Estimates for ideal, clean interfaces

* Ga2O3(010) (β-gallia type) with a Ba(110) overlayer: ML-estimated r2SCAN+rVV10 (remark: this method failed a lab check: a work of adhesion's change between two substrates) ideal work of separation (W_sep) 2.81 J m-2
* C40-structured NbSi2(11−21) with a CuPd(110) overlayer: ML-estimated r2SCAN+rVV10 (remark: this method has passed no lab check, and failed one on pairs that react) ideal work of separation (W_sep) 3.71 J m-2
* Fddd TiSi2(010) on C2/c BiVO4(110): ML-estimated r2SCAN+rVV10 (remark: this method failed a lab check: work of separation) separation work 1.12 J m-2
* P42/n Nb3Si(100) on Im-3m Mo(100): ML-estimated r2SCAN+rVV10 separation work 4.84 J m-2
* cubic LaZn(111) on top of monoclinic MgV2O6(001): ML-estimated r2SCAN+rVV10 (remark: this method failed a lab check: work of separation) separation work 2.26 J m-2
* tetragonal TaO2(100) on top of α-Li2O(111): ML-estimated r2SCAN+rVV10 (remark: this method failed a lab check: work of separation) separation work 0.48 J m-2
* Mo-ended cubic perovskite-structured SrMoO3(001) with a Re(0001) overlayer: ML-estimated r2SCAN+rVV10 (remark: this method has passed no lab check, and failed one on pairs that react) ideal work of separation (W_sep) 2.83 J m-2
* tetragonal Nb3Si2(100) on top of tetragonal RbAgO(110): ML-estimated r2SCAN+rVV10 (remark: this method failed a lab check: work of separation) separation work 1.75 J m-2